Estimates, from a fitted model

# ML-estimated lattice part of the thermal conductivity [W/mK]; ML-estimated volume per atom [Å³]; ML-estimated thermal conductivity k [W m⁻¹ K⁻¹]; ML-estimated bulk modulus B [gigapascals]
Eu3BiAs, 1.18, 33, 1.25, 40.3
TaSnRu2 (Fm-3m), 5.6, 15.6, 15.4, 243
Ca3GaSb3, 1.29, 29, 1.48, 41.3
LiTi5As2, 7.1, 16.0, 5.8, 115
Ca3Zn4Cd2Sb6, 1.49, 26, 1.83, 48.4
CaSiAs2, 3.16, 23, 5.0, 55
EuSc4Cu, 2.84, 26, 3.43, 43.9
In0.43Ga0.57As, 12.3, 25, 9.1, 66
Nd0.198Tb0.702Fe4Bi12, 0.73, 25, 2.19, 63
GaAgIr2, 5.1, 14.6, 48.7, 221
TbAuCl6 (P-1), 0.95, 28, 1.07, 15.2
Nd2DyWO6, 3.84, 13.9, 2.39, 158
CrCuTe2, 1.30, 23, 1.37, 52
BaNiS3, 1.93, 22, 1.36, 42.7
Te7Sm3SbGe, 0.65, 30, 0.59, 44.6
CaGa2P2, 7.4, 21, 6.9, 71
Se0.02Te0.98, 1.25, 34, 1.54, 19.5
Pb0.995Cr0.005S, 2.01, 26, 2.23, 53
K2NbAgSe4, 0.59, 30, 0.79, 17.9
Sc6As5Se (C2/m), 8.4, 20, 21.0, 84
YFe2Al9.97Zn0.03, 3.03, 15.8, 4.95, 110
KEuSb, 0.97, 37, 1.48, 23.6
AgInTe1.98S0.02, 1.14, 33, 1.36, 35.0
Nd0.8245Ce0.0255Fe4Sb12, 1.21, 22, 1.56, 90